# Properties predicted by machine learning (not simulated directly)

fcc gold, Au diffusing interstitially, path: the easiest by ML-r²SCAN on a learned potential's paths => migration energy 0.13 eV
AlSn in Pnma, Sn diffusion via vacancies, path: the easiest by ML-r²SCAN on a learned potential's paths => migration energy 0.45 eV
Tm<sub>3</sub>PbC in Pm-3m, Tm diffusion via vacancies, path: the easiest by ML-r²SCAN on a learned potential's paths => migration energy 1.63 eV
Y₂TiMoO₈ in #82, molybdenum diffusion via vacancies, ion charge: 2, path: the easiest by ML-HSE06 on a learned potential's paths => migration energy 2.27 eV
ScCa2Pt5 in I4/mmm, Pt migration by the vacancy mechanism, path: the easiest by ML-r²SCAN on a learned potential's paths => migration energy 1.54 eV
Cd4SeS3 in P-43m, Cd migration by the interstitial mechanism, charge: 2, path: the easiest by ML-r²SCAN on a learned potential's paths => migration energy 0.54 eV
Ba<sub>6</sub>SnO<sub>8</sub> in Fm-3m, Ba diffusing interstitially, ion charge: 2, path: the easiest by ML-r²SCAN on a learned potential's paths => migration energy 1.49 eV
ScGa3N4 in Cm, Sc migration by the vacancy mechanism, charge: 3, path: the easiest by ML-HSE06 on a learned potential's paths => migration energy 1.19 eV
ZnCoPSe in R3m, Zn diffusion via vacancies, ion charge: 2, path: the easiest by ML-r²SCAN+rVV10 on a learned potential's paths => migration energy 0.89 eV
In2Ti2O7 in Fd-3m, O migration by the interstitial mechanism, charge: -2, path: the easiest by ML-r²SCAN on a learned potential's paths => migration energy 0.96 eV
zinc germanium arsenide (ZnGeAs<sub>2</sub>) in I-42d, Zn diffusion via vacancies, ion charge: 2, path: the easiest by ML-r²SCAN on a learned potential's paths => migration energy 1.57 eV
C<sub>5</sub>H<sub>10</sub>N<sub>2</sub>O in Cc, O diffusion via vacancies, ion charge: -2, path: the easiest by ML-HSE06 on a learned potential's paths => migration energy 1.23 eV
ordered Ga<sub>0.75</sub>In<sub>0.25</sub>N in Cm, N diffusion via vacancies, ion charge: -3, path: the easiest by ML-HSE06 on a learned potential's paths => migration energy 2.11 eV
Be<sub>35</sub>RhO<sub>36</sub> in P3m1, Be diffusion via vacancies, ion charge: 1, path: the easiest by ML-HSE06 on a learned potential's paths => migration energy 2.00 eV
Au<sub>4</sub>GaSn in C2/m, Sn diffusion via vacancies, path: the easiest by ML-r²SCAN on a learned potential's paths => migration energy 0.82 eV
Ba<sub>11</sub>Ag<sub>5</sub> in Pm-3m, Ba diffusion via vacancies, path: the easiest by ML-r²SCAN on a learned potential's paths => migration energy 0.41 eV
ordered ZnSb<sub>0.125</sub>As<sub>0.875</sub> in F-43m, Zn diffusing interstitially, ion charge: 3, path: the easiest by ML-HSE06 on a learned potential's paths => migration energy 0.53 eV
C10H16O in P21, O migration by the vacancy mechanism, charge: -2, path: the easiest by ML-HSE06 on a learned potential's paths => migration energy 1.27 eV
barium sulfide (BaS) in Fm-3m, S diffusing interstitially, path: the easiest by ML-HSE06 on a learned potential's paths => migration energy 0.41 eV
HgAl<sub>2</sub>O<sub>4</sub> in Fd-3m, Hg diffusion via vacancies, ion charge: 2, path: the easiest by ML-HSE06 on a learned potential's paths => migration energy 0.63 eV
NdTi2Ga4 in I4/mmm, Ga migration by the interstitial mechanism, path: the easiest by ML-r²SCAN on a learned potential's paths => migration energy 0.28 eV
Ag3In2Sn in Cmcm, Ag migration by the vacancy mechanism, path: the easiest by ML-r²SCAN on a learned potential's paths => migration energy 0.44 eV
Cu<sub>2</sub>MnPS<sub>4</sub> in Pmn2<sub>1</sub>, Cu diffusion via vacancies, ion charge: 1, path: the easiest by ML-r²SCAN on a learned potential's paths => migration energy 0.70 eV
Sr2SnO4 in Pbam, Sr migration by the vacancy mechanism, charge: 2, path: the easiest by ML-r²SCAN on a learned potential's paths => migration energy 0.69 eV
CaPdO<sub>2</sub> in Cmcm, Pd diffusion via vacancies, ion charge: 3, path: the easiest by ML-r²SCAN on a learned potential's paths => migration energy 1.52 eV
Na<sub>4</sub>CaCr<sub>3</sub>O<sub>12</sub> in Ia-3, Na diffusion via vacancies, ion charge: 3, path: the easiest by ML-r²SCAN on a learned potential's paths => migration energy 0.77 eV
Cu₂SrSiTe₄ in #31, Cuᵢ diffusion, ion charge: 1, path: the easiest by ML-r²SCAN on a learned potential's paths => migration energy 0.17 eV
Zr<sub>5</sub>Se<sub>4</sub> in I4/m, Se diffusing interstitially, path: the easiest by ML-r²SCAN on a learned potential's paths => migration energy 1.06 eV
nickel monocarbide (NiC) in Cmcm, Ni diffusion via vacancies, path: the easiest by ML-r²SCAN on a learned potential's paths => migration energy 1.24 eV
Ba<sub>3</sub>Bi(CN<sub>2</sub>)<sub>2</sub>F<sub>5</sub> in Cm, F diffusing interstitially, ion charge: -1, path: the easiest by ML-r²SCAN on a learned potential's paths => migration energy 0.28 eV
Li3Mn(PO4)2 in C2/c, Mn migration by the vacancy mechanism, charge: 2, path: the easiest by ML-r²SCAN+rVV10 on a learned potential's paths => migration energy 1.48 eV
barium selenide (BaSe) in Fm-3m, Se diffusion via vacancies, ion charge: -2, path: the easiest by ML-r²SCAN on a learned potential's paths => migration energy 1.61 eV